# ML estimates for possibly hypothetical materials (not first-principles results)

Formula, Functional, Remark, Hole barrier from the first layer into the second [eV]
"KTaO3–Ba0.5Ca0.5HfO3 heterointerface, (001) orientation, at the in-plane lattice constant of La0.5Y0.5Ga0.75In0.25O3", an ML model of a dielectric-dependent hybrid + spin-orbit coupling, this method failed a lab check, 0.0
YGa0.75Lu0.25O3/PbTiO3 on SrTiO3(001), an ML model of a dielectric-dependent hybrid + spin-orbit coupling, this method failed a lab check, -1.2
β-Al1.25In0.5Ga0.25O3/β-Al1.5In0.5O3 on β-Al0.75In0.25GaO3(001), an ML model of a dielectric-dependent hybrid + spin-orbit coupling, this method failed a lab check, 0.2
SrZrO3/Ba0.5Sr0.5Zr0.25Sn0.75O3 on LaAl0.5Y0.5O3(001), an ML model of a dielectric-dependent hybrid + spin-orbit coupling, this method failed a lab check, 0.2
β-Al0.25In0.5Ga1.25O3/β-AlGaO3 on β-Al0.5Ga1.5O3(−201), an ML model of a dielectric-dependent hybrid + spin-orbit coupling, this method failed a lab check, 0.6
"SrSn0.25Ti0.75O3–NaNbO3 heterointerface, (001) orientation, at the in-plane lattice constant of LaGaO3", an ML model of a dielectric-dependent hybrid + spin-orbit coupling, this method failed a lab check, 0.1
"K0.5Ag0.5NbO3–KTaO3 heterointerface, (001) orientation, at the in-plane lattice constant of La0.5Bi0.5GaO3", an ML model of a dielectric-dependent hybrid + spin-orbit coupling, this method failed a lab check, 0.8
"PbZrO3–KNb0.75Sb0.25O3 heterointerface, (001) orientation, at the in-plane lattice constant of KTaO3", an ML model of a dielectric-dependent hybrid + spin-orbit coupling, this method failed a lab check, 1.0